PbHfO4 [I41md] was studied in ML-r²SCAN+U, where its predicted electronic band gap equals 1.38 eV.

Within ML-DFT-r2SCAN, BaSc$_{2}$(P$_{2}$O$_{7}$)$_{2}$ [P$\bar{1}$] is found to have an electron effective mass m* of 11.6 m_e.

RbSe$_{3}$Cl$_{9}$ [P$\bar{3}$] was studied in ML-r²SCAN+U, where its predicted electronic band gap equals 2.05 eV.

amorphous S$_{70}$Sb$_{17}$Te$_{13}$ was studied in ML-r²SCAN+D3 (remark: a learned potential made the glass), where its E$_{form}$ equals -0.01 eV per atom.

Within ML-DFT-r2SCAN, a neutral Mn vacancy in Ir2MnAu [Pma2] (Mn-rich) is found to have an E$_{form}$ of 2.21 eV.

The O self-interstitial in Mg$_{4}$Zr$_{4}$V$_{2}$O$_{17}$ [Pm] (under the most favorable growth conditions for the defect) was studied in ML-r²SCAN with HSE06 band edges (remark: further charges may be stable), where its ΔH$_{f}$ (E$_{F}$ = E$_{VBM}$ + E$_{g}$/2) equals 2.14 eV.

Within ML-DFT-HSE06, SrMnO2Br [Cmcm] is found to have a predicted electronic band gap of 4.41 eV.

Within ML-DFT-r2SCAN, RhPb/InGaP$_{2}$(110) is found to have an energy per unit interface area of 0.28 J m-2.

the 1L-WS$_{2}$/amorphous Sc$_{0.8}$Zr$_{0.2}$O$_{1.6}$ interface was studied in ML-r²SCAN with hybrid band edges (remark: a learned potential made the glass; this method failed a lab check), where its CBM of Sc$_{0.8}$Zr$_{0.2}$O$_{1.6}$ relative to WS$_{2}$ equals 2.21 eV.

BiLuTeO6 [P312] (at 300 K) was studied in ML-DFT-r2SCAN, where its phonon thermal conductivity of the isotopically pure crystal equals 3.7 W m⁻¹ K⁻¹.

Mg$_{3}$Hf on amorphous Al$_{2}$O$_{3}$ was studied in ML-DFT-r2SCAN (remark: a learned potential made the glass), where its W$_{sep}$ (unrelaxed) equals 1.66 J m-2.

Zr$_{2}$CrCu$_{3}$ [Amm2] was studied in ML-DFT-r2SCAN, where its predicted electronic band gap equals 0.00 eV.

Within an ML model of a dielectric-dependent hybrid+SOC, LaAl0.5Ga0.5O3/NaSbO3 on SrTiO3(001) (remark: this method failed a lab check) is found to have a VBM of LaAl$_{0.5}$Ga$_{0.5}$O$_{3}$ relative to NaSbO$_{3}$ of 0.73 eV.

Si$_{9}$H$_{8}$FeO$_{6}$ [P$\bar{1}$] was studied in ML-r²SCAN+rVV10, where its bulk modulus equals 18.8 GPa.

LiAg$_{2}$F$_{6}$ [Pc] was studied in ML-DFT-r2SCAN (remark: without LO-TO splitting), where its maximum zone-center phonon frequency (no LO-TO splitting) equals 534 cm-1.

Gd$_{2}$ZrO$_{5}$ [Cmcm] was studied in ML-r²SCAN, quasi-harmonic to first order, where its r²SCAN orientation-averaged coefficient of linear thermal expansion at 300 K equals 4.1 ×10⁻⁶ K⁻¹.

a cubic ZnS(100)/HfRu(110) junction was studied in ML-r²SCAN+rVV10 (remark: this method failed a lab check), where its W$_{sep}$ equals 2.61 J m-2.

The (1-11) surface of AgZnAlS3 [P-1] was studied in ML-r²SCAN+rVV10, where its surface energy per unit area equals 0.56 J m-2.

Within ML-r²SCAN+rVV10, Fm-3m Na2S(111) on Pm-3m ScPt3(100), fit 2 (remark: this method failed a lab check) is found to have a W$_{sep}$ of 1.24 J m-2.

Within ML-r²SCAN+rVV10, amorphous Ta$_{0.76}$Zr$_{0.2}$Nb$_{0.04}$O$_{2.4}$ (remark: a learned potential made the glass) is found to have a modulus of elasticity of 97 GPa.

Within ML-r²SCAN+U, K2NpMnSi6O16 [P2/c] is found to have a bulk modulus of 63 GPa.

P-3m1 MgBr2(0001) on Pm-3m BaSnO3(110) was studied in ML-r²SCAN+rVV10 with HSE06 band edges, where its VBM of MgBr$_{2}$ relative to BaSnO$_{3}$ equals -0.30 eV.

amorphous As$_{29}$S$_{33}$Sb$_{25}$Te$_{13}$ was studied in ML-r²SCAN+rVV10 (remark: a learned potential made the glass), where its mass density ρ$_{m}$ equals 4.57 g/cm^3.

t-HfO$_{2}$(100)/InSb(110) was studied in ML-r²SCAN+rVV10 with HSE06 band edges, where its VBM of HfO$_{2}$ relative to InSb equals -3.67 eV.